Surrogate-model predictions

Formula & Method & Remark & Ideal work of separation [J/m^2] \\
\hline
film of Re(10$\bar{1}$0) on NbTe$_{4}$(110) & estimated r²SCAN+rVV10 & - & 2.16 \\
film of BaSnO$_{3}$(100) on PbS(110) & estimated r²SCAN+rVV10 & - & 1.12 \\
film of YGe(010) on PtCoO$_{2}$(01$\bar{1}$2) & estimated r²SCAN+rVV10 & - & 2.69 \\
P42/mnm RuO2(100) on Fm-3m Cu(100) & estimated r²SCAN+rVV10 & - & 2.01 \\
film of Nb$_{2}$C(100) on Ru$_{5}$Si$_{3}$(100) & estimated r²SCAN+rVV10 & - & 4.92 \\
film of AlGaN$_{2}$(010) [wurtzite (10-10)] on K$_{2}$S$_{3}$(010) & estimated r²SCAN+rVV10 & - & 0.84 \\
Pm-3n Nb3Sn(100) on P-6m2 MoP(0001) & estimated r²SCAN+rVV10 & - & 4.32 \\
film of ThN(100) on NdB$_{3}$O$_{6}$(10$\bar{1}$) & estimated r²SCAN+rVV10 & this method failed a lab check: work of separation & 1.58 \\
film of AgScO$_{2}$(0001) on BaZnOS(010) & estimated r²SCAN+rVV10 & - & 0.83 \\
Fm-3m NbN(100) on Pmmn Cu3Sn(001) & estimated r²SCAN+rVV10 & - & 1.47 \\
film of NdCd(110) on Y$_{2}$BiO$_{2}$(103) & estimated r²SCAN+rVV10 & - & 1.42 \\
film of V$_{2}$AlC(0001) on Si$_{2}$CN$_{4}$(100) & estimated r²SCAN+rVV10 & this method failed a lab check: work of separation & 2.97 \\
P4/mmm MnPt(001) on Fd-3m CoAl2O4(100) & estimated r²SCAN+rVV10 & this method failed a lab check: work of separation & 2.74 \\
film of AlGaN$_{2}$(100) [wurtzite (11-20)] on c-BN(110) & estimated r²SCAN+rVV10 & - & 1.35 \\
film of TaIr$_{3}$(100) on cubic CsPbBr$_{3}$(110) & estimated r²SCAN+rVV10 & this method failed a lab check: work of separation & 1.18 \\
NiAl(110) on top of rutile-type GeO$_{2}$(101) & estimated r²SCAN+rVV10 & this method failed a lab check: a work of adhesion's change between two substrates & 2.22 \\